In place of calculations or measurements, all entries below give a machine-learned model's estimate of what the named method would yield. Some random noise has been added.

Our ML-predicted r2SCAN estimate of the segregation energy (best interface site versus semiconductor bulk, negative values favour pile-up) for a single Nb interstitial at the interface between La and Si(111) (remark: an idealized interface) is -2.14 eV.
This section concerns rock salt-type TiN(110) coated with Ta(110), with B at an areal density of 3.4 nm^-2 at the boundary (remark: not checked against measurements), whose relaxed work of adhesion in ML-predicted r2SCAN is 3.6 J/m².
According to ML-predicted r2SCAN, the segregation energy for the Cr interstitial in the interfacial region of amorphous Sn0.6Zn0.4O1.6/Si(001) (remark: an idealized interface; a learned potential made the glass) equals -0.6 eV.
With the ML-predicted HSE06 functional, the binding energy for an interstitial vanadium atom and an interstitial S atom side by side in bixbyite In2O3 (remark: all defects neutral) works out to 3.21 eV.
As for BaO(001) (rock salt structure) covered first with 9.9 atoms of C per square nanometre and then with Pd(111) (remark: not checked against measurements), the work of separation (relaxed, with the impurity staying on whichever surface gives the lower energy) with ML-predicted r2SCAN comes out at 1.42 J/m².
The predicted work of separation (relaxed, with the impurity staying on whichever surface gives the lower energy) for Cu(111)/B-ended TaB2(0001) (aluminium diboride structure) with 1.1e15 atoms/cm² of Ti between film and substrate (remark: this method has passed no lab check, and failed one on pairs that react), using ML-predicted r2SCAN+rVV10, is 4.0 J/m².
Going by ML-predicted r2SCAN, the relaxed work of separation (cost per unit area of detaching the film, with the impurity on the more favourable face) for Cr(110) deposited over an amount of Si equivalent to 0.56 ML on B-type pentoxide-type Ta2O5(111) (remark: not checked against measurements) should be 0.8 J/m2.
Result for the nearest-neighbour configuration of Si on the Sn sublattice and the O interstitial in SnO2 (P42/mnm), ML-predicted HSE06 level, binding energy (cost of moving the two defects far apart, all species neutral): -0.2 eV.
Turning to the Hf_i defect where amorphous Ga2O3 meets Si3Ge(001) (remark: an idealized interface; a learned potential made the glass), the ML-predicted r2SCAN segregation energy (final minus initial energy as the dopant leaves the semiconductor interior for the best interface site) amounts to -5.2 eV.
For the pair binding energy (energy of the isolated neutral defects minus that of the neutral pair) for F at a site normally held by O and one Ni atom in place of a host Al atom on neighbouring sites in α-Al2O3, the ML-predicted HSE06 value is 2.0 eV.
Turning to the 1NN complex of a single Si atom replacing Mo with one W atom adsorbed on the sheet in monolayer MoTe2, the ML-predicted HSE06 binding energy (neutral pair relative to its separate neutral parts, positive if bound) amounts to about 3.4 eV.
If you need the relaxed work of adhesion for a layer of Pb(111) on a substrate of scheelite-type HfGeO4(112) with 3.9 Mn atoms per square nanometre sandwiched between them (remark: this method failed a lab check: a work of adhesion's change between two substrates), ML-predicted r2SCAN+rVV10 gives 1.3 J/m2.
Within ML-predicted r2SCAN, the dopant segregation energy for an interstitial Ru atom at the interface of Ti5Ge3 (Mn5Si3 type) on Ge(001) (remark: an idealized interface) comes to -3.09 eV.
The predicted segregation energy (minimum dopant energy over interface sites minus its energy within the semiconductor) for interstitial Co at the interface that Si(001) forms with Pt2Ge (Fe2P type) (remark: an idealized interface), using ML-predicted r2SCAN, is -1.7 eV.
According to ML-predicted r2SCAN, the relaxed separation work (lower of the values for leaving the impurity on the film or on the substrate) for Ag(001)/fluorite-type BaF2(111) with S at an areal density of 7.1 nm^-2 between film and substrate (remark: not checked against measurements) equals 0.12 J/m2.
If you need the defect-defect binding energy for one N atom in an interstitial position adjacent to a single Fe interstitial in Si (remark: all defects neutral), ML-predicted HSE06 gives 1.39 eV.
